Rough figures, taken from calculations and perturbed at random.

With the approximate r2SCAN+rVV10 with HSE06 band edges functional, the electron barrier from CaNb2O4 into ZnTe for cubic ZnTe(100)/orthorhombic CaNb2O4(100) works out to about -0.78 eV.
For ZrSSe/PtSeS bilayer, approximate r2SCAN+rVV10 with HSE06 band edges gives the electron barrier from PtSeS into ZrSSe as about -0.40 eV.
Result for Al_Zn–Al_Zn in zinc-blende ZnS (No. 216), approximate hybrid DFT (HSE06) level, metastable (+/0) CTL above the VBM: about 3.24 eV.
The segregation energy with respect to a bulk site that approximate r2SCAN (VASP, relaxed) assigns to silicon contacted by amorphous Ti0.50Si0.50 (sample 23) with S in place of Si at site 1 of plane 2 (4 neighboring Si atoms) is about -1.1 eV.
Going by approximate hybrid DFT (HSE06), the interfacial segregation energy (Ge bulk reference) for interstitial O at the Ge/Si(001) interface (sheet concentration of 1.69×10¹⁴ atoms/cm²) (remark: a nearly equal site gives another shift) should be about -1.76 eV.
In the approximate DFT (r2SCAN) description of an interstitial Li atom at the Si0.5Ge0.5-on-Si(110) interface (sheet concentration of 1.19×10¹⁴ atoms/cm²) (remark: the alloy is an ordered stand-in), the partition energy in Si0.5Ge0.5 relative to Si is about -0.1 eV.
When Al_Si–Al_Si in diamond cubic silicon (No. 227) is treated with approximate DFT (r2SCAN), the (0/−) CTL above the VBM is about 0.2 eV.
The entry for a 2-fold supercell of the Σ3(112) molybdenum grain boundary containing oxygen in interstice 1 and carbon in interstice 2 records the approximate DFT (r2SCAN) average segregation energy per defect as -1.28 eV.
